{"compound": "(310) KZn₃W₄O₁₂ surface", "space_group": "Im3̄", "method": "ML-r2SCAN", "surface energy σ [J/m2]": 1.21}
{"compound": "MgNiGeO4", "space_group": "Pnma", "system": "(201) surface", "method": "ML-r2SCAN", "surface energy σ [J/m2]": 1.42}
{"compound": "(201̄) CaGaGe surface", "space_group": "C2/m", "method": "ML-r2SCAN", "surface energy σ [J/m2]": 0.61}
{"compound": "(101̄0) Sr₂₄Hf₅SiO₃₆ surface", "space_group": "P3̄", "method": "ML-r2SCAN", "surface energy σ [J/m2]": 0.96}
{"compound": "(001) YbBe₈As₂Al₄ surface", "space_group": "Immm", "method": "ML-r2SCAN", "surface energy σ [J/m2]": 0.86}
{"compound": "ThOs2", "space_group": "Fd-3m", "system": "(110) surface", "method": "ML-PBEsol", "surface energy σ [J/m2]": 2.22}
{"compound": "(11̄0) LiBaCaSi₄O₁₀F surface", "space_group": "P1̄", "method": "ML-r2SCAN", "surface energy σ [J/m2]": 0.86}
{"compound": "(001) Co₃IrGa₄ surface", "space_group": "I4/mmm", "method": "ML-r2SCAN", "surface energy σ [J/m2]": 1.81}